Machine-learning estimates, not calculations

crystal & symmetry & system & functional & result \\
\hline
B3 AlAs & - & Ta–Te complex (Ta_{Al}–Te_{As}) & ML-HSE06 & binding energy (positive if they attract) (Ta_Al(+1) + Te_As(+1) → Ta_Al–Te_As(+2)) -0.25 eV \\
4H-SiC & - & Sr–Na complex (Sr_{C}–Na_{i}) & ML-HSE06 & binding energy (positive if they attract) (Sr_C(-1) + Na_i(+1) → Sr_C–Na_i(0)) 1.23 eV \\
monoclinic Ga2O3 & - & Sc–Si complex (Sc_{Ga}–Si_{O}) & surrogate HSE06 & binding energy (positive if they attract) (Sc_Ga(0) + Si_O(-1) → Sc_Ga–Si_O(-1)) -0.29 eV \\
sapphire (Al2O3) & - & Be–Fe complex (Be_{Al}–Fe_{Al}) & surrogate HSE06 & binding energy (positive if they attract) (Fermi level at mid-gap) 0.21 eV \\
A-La2O3 & - & Ge–Ta complex (Ge_{La}–Ta_{La}) & ML-HSE06 & binding energy (positive if they attract) (Ge_La(-3) + Ta_La(+1) → Ge_La–Ta_La(-2)) 0.99 eV \\
anatase (TiO2) & - & Be–vacancy complex (Be_{Ti}–Va_{O}) & ML-predicted HSE06 & binding energy (positive if they attract) (Be_Ti(-2) + v_O(+2) → Be_Ti–v_O(0)) 0.93 eV \\
rutile SnO2 & P42/mnm, #136 & P–Y complex (P_{O}–Y_{Sn}) & estimated HSE06 & binding energy (positive if they attract) (P_O(+3) + Y_Sn(-1) → P_O–Y_Sn(+2)) 1.88 eV \\
wurtzite GaN & - & Si–vacancy complex (Si_{Ga}–Va_{N}) & ML-predicted HSE06 & binding energy (positive if they attract) (between neutral defects) 0.3 eV \\